Output of a DFT surrogate for real and hypothetical materials (not first-principles results)

[ML-DFT (r2SCAN)] Co1 Cu1 Ge1 (P4/nmm): incompressibility = 156 GPa
[ML-DFT (r2SCAN)] Sc6Ni7Ga16 (Fm-3m): incompressibility = 121 GPa
[ML-r2SCAN+rVV10] Sb1 Ta1 (P4/nmm): incompressibility = 71 GPa
[ML-DFT (r2SCAN)] C6 Sc6 W1 (R3̄): incompressibility = 157 GPa
[ML-DFT (r2SCAN)] Sr2Pt4Zn3Al (P-4m2): incompressibility = 102 GPa
[ML-DFT (r2SCAN)] In1 O2 Pr2 (P1): incompressibility = 65 GPa
[ML-DFT (r2SCAN)] Ni3 P1 Pd1 (Pm3̄m): incompressibility = 208 GPa
[ML-DFT (r2SCAN)] Cs2PaUO6 (Fm-3m): incompressibility = 136 GPa